| formula | symmetry | system | functional | result |
|---|---|---|---|---|
| RaCoIO6 | P312 | (11-22) surface, from the bulk band edges | ML-r2SCAN meta-GGA | electron affinity (EA) 3.9 eV |
| Gd2W2O9 | Cmcm | - | ML-r2SCAN meta-GGA | Debye temp. (from avg. phonon frequency) 689 K |
| MgFe3Te4 | P1 | - | ML-r²SCAN+rVV10 | formation energy with SOC -0.2 eV/atom |
| Na2Mn3(HPO3)4 | R-3m | - | ML-r²SCAN+U | electron mass m* in the basal (ab) plane 3 m0 |
| Cu2ZnB2O6 | P21/c | - | ML-r2SCAN meta-GGA | K/μ 2.3 |
| Np4NbCuO12 | P2 | - | ML-r²SCAN+U | m*_h,∥c 12 m0 |
| KPaPtO5 | C2/c | - | ML-r²SCAN + SOC | conduction-band spin splitting Δ_c 0 meV |
| BaSi2P2 | P21 | - | ML-r²SCAN + SOC | conduction-band spin splitting Δ_c 0 meV |
| Rb2GaPo | Fm-3m | - | ML-r²SCAN + SOC | VB spin-splitting coefficient α 0.000 eV Å |
| NaSrBO3 | P21/c | (10-2) surface, from the bulk band edges | ML-HSE06 hybrid DFT | electron affinity (EA) -0.3 eV |
| AsO2 | C2/m | neutral missing arsenic atom, As-rich | ML-r²SCAN+U | ΔM_net 1.0 μ_B |
| La6Ga14Cu10PIr8 | Pmmm | - | ML-r2SCAN meta-GGA | ε_2^inter(5 eV) 9 |
| CaMnHf2Se6 | R3m | (01-18) surface | ML-r2SCAN meta-GGA | average surface stress (f_xx + f_yy)/2 (positive in tension) 0.5 N/m |
| C7H5ClN4 | P-1 | - | ML-r²SCAN+rVV10 | maximum phonon gap 1272 cm-1 |
| MnCr3(AsO4)6 | P1 | - | ML-r²SCAN+U | mean-field critical temperature 108 K |
| K3AgCl4 | Pmn21 | - | ML-r²SCAN shifted to the HSE06 gap | direct optical absorption onset E_onset at 1 μm⁻¹ 4.9 eV |